# Learned estimates of DFT results for possibly hypothetical materials (not simulated directly)

formula & space group & system & theory & result \\
\hline
BCrS$_{3}$ & C2/c, #15 & T = 300 K & ML-r2SCAN+rVV10 & κ$_{lat}$ without phonon-isotope scattering 25.8 W m-1 K-1 \\
silver scandium selenide AgScSe$_{2}$ & C2/m, #12 & - & ML-r2SCAN meta-GGA & mean κ$_{lat}$ at 300 K with no phonon–isotope scattering (r2SCAN phonon BTE) 1.15 W m-1 K-1 \\
AgIn$_{3}$As$_{2}$Te$_{2}$ & P-4m2, #115 & - & ML-r2SCAN+rVV10 & mean κ$_{lat}$ at 300 K with no phonon–isotope scattering (r2SCAN phonon BTE) 2.20 W m-1 K-1 \\
lead thorium sulfide Pb$_{2}$ThS$_{4}$ & I-42d, #122 & - & ML-r2SCAN+rVV10 & mean κ$_{lat}$ at 300 K with no phonon–isotope scattering (r2SCAN phonon BTE) 0.87 W m-1 K-1 \\
Sr$_{35}$Se$_{29}$S$_{7}$ & Cmmm, #65 & T = 300 K & ML-r2SCAN+rVV10 & κ$_{lat}$ without phonon-isotope scattering 5.5 W m-1 K-1 \\
In$_{4}$SbP$_{3}$ & P-43m, #215 & temperature: 300 & ML-r2SCAN+rVV10 & mean κ$_{lat}$ at 300 K with no phonon–isotope scattering (r2SCAN phonon BTE) 20.9 W m-1 K-1 \\
Zn$_{5}$Si$_{2}$Sn$_{3}$Au$_{10}$S$_{20}$ & C2/m, #12 & - & ML-r2SCAN meta-GGA & mean κ$_{lat}$ at 300 K with no phonon–isotope scattering (r2SCAN phonon BTE) 1.58 W m-1 K-1 \\
Pr$_{2}$SiS$_{5}$ & Pbam, #55 & T = 300 K & ML-r2SCAN meta-GGA & κ$_{lat}$ without phonon-isotope scattering 1.99 W m-1 K-1 \\
strontium gallium niobium oxide Sr$_{2}$GaNbO$_{6}$ & Fm-3m, #225 & temperature: 300 & ML-r2SCAN meta-GGA & mean κ$_{lat}$ at 300 K with no phonon–isotope scattering (r2SCAN phonon BTE) 5.8 W m-1 K-1 \\
CaY$_{4}$Si$_{3}$O$_{13}$ & P-3, #147 & temperature: 300 & ML-r2SCAN meta-GGA & mean κ$_{lat}$ at 300 K with no phonon–isotope scattering (r2SCAN phonon BTE) 1.84 W m-1 K-1 \\
silver zinc gallium telluride AgZn$_{2}$GaTe$_{4}$ & I-42m, #121 & - & ML-r2SCAN meta-GGA & mean κ$_{lat}$ at 300 K with no phonon–isotope scattering (r2SCAN phonon BTE) 4.5 W m-1 K-1 \\
FrYS4 & P4/nbm & at 300 K & ML-r2SCAN meta-GGA & κ$_{lat}$ without phonon-isotope scattering 2.43 W m-1 K-1 \\
Ac$_{2}$La$_{2}$ScGaN$_{6}$ & Cc, #9 & T = 300 K & ML-r2SCAN meta-GGA & κ$_{lat}$ without phonon-isotope scattering 2.17 W m-1 K-1 \\
La8WSeS3O11 & P212121 & at 300 K & ML-r2SCAN meta-GGA & κ$_{lat}$ without phonon-isotope scattering 1.84 W m-1 K-1 \\
scandium tungsten nitride Sc$_{2}$WN$_{4}$ & Pmma, #51 & - & ML-r2SCAN+rVV10 & mean κ$_{lat}$ at 300 K with no phonon–isotope scattering (r2SCAN phonon BTE) 16.2 W m-1 K-1 \\
K$_{6}$Rb$_{3}$Sr$_{2}$HgP$_{5}$ & P2$_{1}$/c, #14 & - & ML-r2SCAN meta-GGA & mean κ$_{lat}$ at 300 K with no phonon–isotope scattering (r2SCAN phonon BTE) 0.52 W m-1 K-1 \\
Ac3Nb4V3O22 & I41/a & at 300 K & ML-r2SCAN meta-GGA & κ$_{lat}$ without phonon-isotope scattering 1.60 W m-1 K-1 \\
KMg(CO$_{3}$)(OH) & Pc, #7 & T = 300 K & ML-r2SCAN meta-GGA & κ$_{lat}$ without phonon-isotope scattering 1.42 W m-1 K-1 \\
Ba2YAg5Te6 & C2/m & at 300 K & ML-r2SCAN+rVV10 & κ$_{lat}$ without phonon-isotope scattering 0.49 W m-1 K-1 \\
Ca$_{5}$ScAsO$_{15}$ & Fm-3m, #225 & - & ML-r2SCAN meta-GGA & mean κ$_{lat}$ at 300 K with no phonon–isotope scattering (r2SCAN phonon BTE) 4.6 W m-1 K-1 \\
Y2Pt2O7 & Fd-3m & temperature: 300 & ML-r2SCAN meta-GGA & mean κ$_{lat}$ at 300 K with no phonon–isotope scattering (r2SCAN phonon BTE) 20.4 W m-1 K-1 \\
Sr$_{4}$SiAs$_{4}$ & P-43n, #218 & - & ML-r2SCAN+rVV10 & mean κ$_{lat}$ at 300 K with no phonon–isotope scattering (r2SCAN phonon BTE) 2.37 W m-1 K-1 \\
strontium calcium tungsten oxide Sr$_{2}$CaWO$_{6}$ & I-43m, #217 & T = 300 K & ML-r2SCAN meta-GGA & κ$_{lat}$ without phonon-isotope scattering 1.86 W m-1 K-1 \\
K$_{3}$Na$_{3}$AlCu$_{19}$Se$_{2}$S$_{12}$ & P321, #150 & - & ML-r2SCAN+rVV10 & mean κ$_{lat}$ at 300 K with no phonon–isotope scattering (r2SCAN phonon BTE) 0.79 W m-1 K-1 \\
strontium magnesium phosphide Sr$_{2}$MgP$_{2}$ & Ibam, #72 & T = 300 K & ML-r2SCAN+rVV10 & κ$_{lat}$ without phonon-isotope scattering 2.82 W m-1 K-1 \\
tin ruthenium oxide Sn$_{7}$RuO$_{16}$ & I4mm, #107 & T = 300 K & ML-r2SCAN meta-GGA & κ$_{lat}$ without phonon-isotope scattering 27.0 W m-1 K-1 \\
zinc iron tantalum oxide Zn$_{2}$FeTa$_{2}$O$_{8}$ & C2/c, #15 & T = 300 K & ML-r2SCAN+U & κ$_{lat}$ without phonon-isotope scattering 3.7 W m-1 K-1 \\
Ba$_{2}$LiGaSi$_{4}$P$_{8}$ & P-1, #2 & temperature: 300 & ML-r2SCAN+rVV10 & mean κ$_{lat}$ at 300 K with no phonon–isotope scattering (r2SCAN phonon BTE) 2.45 W m-1 K-1 \\
TiAlAgSnO$_{6}$ & Pm, #6 & T = 300 K & ML-r2SCAN meta-GGA & κ$_{lat}$ without phonon-isotope scattering 3.8 W m-1 K-1 \\
cesium lanthanum bismuth sulfide Cs$_{2}$LaBiS$_{4}$ & P2/m, #10 & T = 300 K & ML-r2SCAN+rVV10 & κ$_{lat}$ without phonon-isotope scattering 1.36 W m-1 K-1 \\
ZnAlPSe & Pmn2$_{1}$, #31 & - & ML-r2SCAN meta-GGA & mean κ$_{lat}$ at 300 K with no phonon–isotope scattering (r2SCAN phonon BTE) 17.6 W m-1 K-1 \\
gadolinium hafnium tantalum oxide GdHfTaO$_{6}$ & P2$_{1}$/c, #14 & - & ML-r2SCAN meta-GGA & mean κ$_{lat}$ at 300 K with no phonon–isotope scattering (r2SCAN phonon BTE) 4.5 W m-1 K-1 \\